# Output of a DFT surrogate (not first-principles results)

Zn₂SnO₄ (010) [Imma] [spinel (110)]/SrTiO₃ (100) [Pm3̄m] stack
functional: ML-r2SCAN+rVV10 with HSE06 band edges
hole barrier from the film into the substrate: 0.00 eV

monolayer MoSSe (Se side down) on Au(110)
functional: ML-r2SCAN+rVV10
unrelaxed work of separation W_sep: 0.79 J m-2

Th2GeO6 in C2/c
functional: ML-r²SCAN
compression modulus: 148 GPa

CdSiSbAs in Pm
functional: ML-HSE
predicted energy gap: 0.67 eV

half-Heusler ZrIrSb, T/K = 300
functional: ML-r²SCAN
phonon thermal conductivity of the isotopically pure crystal: 19.8 W m-1 K-1

Y₂AlSi₂ in Immm, (121) facet
functional: ML-RPBE
DFT-RPBE adsorption energy E_ads of H: -0.32 eV

LiCuCO₃ in P2₁/c, copper-site chromium (Cr_Cu)
functional: ML-HSE
remark: further charges may be stable
(0/+1) CTL above the VBM: 1.16 eV

film of Ba on AlGaN₂ (0001̄)
functional: ML-r2SCAN with HSE06 band edges
remark: this method failed a lab check
Schottky barrier height for electrons: 2.68 eV